# Neural-network predictions for possibly hypothetical materials

When rhombohedral CuAlO2(01-12) grown on HgS(100) (Fm-3m) is calculated with ML-r2SCAN+rVV10 with HSE06 band edges, the valence band offset ΔEv (positive if lower in the substrate) is -0.20 eV.
We ran ML-r2SCAN+rVV10 with HSE06 band edges on Pnma LaYO3(100) on P63mc BeO(10-10) and found that its valence band offset ΔEv (positive if lower in the substrate) is 0.78 eV.
When AgCu2PS4(010) grown on CdTe(110) is calculated with ML-r2SCAN+rVV10 with HSE06 band edges, the valence band offset ΔEv (positive if lower in the substrate) is -0.32 eV.
When C2/c Cs2PaF7(001) on P-421m BaTe3(001) is calculated with ML-r2SCAN+rVV10 with HSE06 band edges, the valence band offset ΔEv (positive if lower in the substrate) is -3.71 eV.
When As2Te3(100) grown on NdOCl(001), lattice match 2 is calculated with ML-r2SCAN+rVV10 with HSE06 band edges (remark: 4f levels left out), the valence band offset ΔEv (positive if lower in the substrate) is 3.06 eV.
We ran ML-r2SCAN+rVV10 with HSE06 band edges on BiF3(010) grown on MgI2(0001) and found that its valence band offset ΔEv (positive if lower in the substrate) is -2.63 eV.
We ran ML-r2SCAN+rVV10 with HSE06 band edges on LaSF(101) grown on As2Te3(001), lattice match 2 and found that its valence band offset ΔEv (positive if lower in the substrate) is -1.60 eV.
We ran ML-r2SCAN+rVV10 with HSE06 band edges on CuGaSe2(110) grown on Bi2MgO6(110) and found that its valence band offset ΔEv (positive if lower in the substrate) is 1.28 eV.
We ran ML-r2SCAN+rVV10 with HSE06 band edges on Cmcm CaSO4(010) on Cc Cu2SiSe3(010) and found that its valence band offset ΔEv (positive if lower in the substrate) is -3.90 eV.
When ZnGeP2(110) grown on LaCuOSe(100) is calculated with ML-r2SCAN+rVV10 with HSE06 band edges, the valence band offset ΔEv (positive if lower in the substrate) is 0.09 eV.
We ran ML-r2SCAN+rVV10 with HSE06 band edges on P-4m2 HgCdTe2(001) [zincblende (100)] on P41212 SiO2(100) and found that its valence band offset ΔEv (positive if lower in the substrate) is 3.48 eV.
When MgI2(01-11) grown on Sc2S3(001) is calculated with ML-r2SCAN+rVV10 with HSE06 band edges, the valence band offset ΔEv (positive if lower in the substrate) is -0.29 eV.